Estimated by a model fitted to DFT

formula & method & remark & W_sep [J/m²] \\
\hline
Fm-3m Co(111) on Ima2 Ba2In2O5(100) & ML-predicted r2SCAN+rVV10 & this method failed a lab check: work of separation & 2.23 \\
orthorhombic ScGe(010) on hexagonal MoN(10-11) & ML-predicted r2SCAN+rVV10 & - & 2.61 \\
tetragonal TaO2(110) on tetragonal ZrO2(001) & ML-predicted r2SCAN+rVV10 & this method failed a lab check: work of separation & 1.89 \\
Fm-3m Pt(110) on P63/mmc Co(10-10) & ML-predicted r2SCAN+rVV10 & - & 4.92 \\
tetragonal KrF2(112) on orthorhombic SiSe2(010) & ML-predicted r2SCAN+rVV10 & - & 0.23 \\
cubic Ni(111) on monoclinic Cu6Sn5(001) & ML-predicted r2SCAN+rVV10 & - & 2.91 \\
P6/mmm TiB2(10-12) on Pmn21 Cu2ZnSiS4(010) & ML-predicted r2SCAN+rVV10 & this method failed a lab check: work of separation & 2.09 \\
Li2CO3(001) (zabuyelite structure) covered by Ni(001) & ML-predicted r2SCAN+rVV10 & this method failed a lab check: a work of adhesion's change between two substrates & 0.6 \\
monoclinic TaAs2(20-1) on orthorhombic ZrSi(010) & ML-predicted r2SCAN+rVV10 & - & 1.94 \\
monoclinic LaTaO4(001) on orthorhombic CaTiO3(100) & ML-predicted r2SCAN+rVV10 & - & 1.18 \\
tetragonal VNi3(112) on hexagonal NbSi2(0001) & ML-predicted r2SCAN+rVV10 & - & 5.24 \\
hexagonal LaCu2(10-11) on orthorhombic SrHfO3(001) & ML-predicted r2SCAN+rVV10 & this method failed a lab check: work of separation & 1.4 \\
TaN(10−11) (ε-TaN structure) covered by Ta(110) & ML-predicted r2SCAN+rVV10 & this method has passed no lab check, and failed one on pairs that react & 4.44 \\
SrO-terminated SrTiO3(001) (cubic perovskite structure) covered by Ta(110) & ML-predicted r2SCAN+rVV10 & this method failed a lab check: a work of adhesion's change between two substrates & 1.63 \\
orthorhombic NiSi(111) on cubic Na2O(111) & ML-predicted r2SCAN+rVV10 & this method failed a lab check: work of separation & 1.08 \\
cubic Pd(111) on cubic Pb(110) & ML-predicted r2SCAN+rVV10 & - & 2.63 \\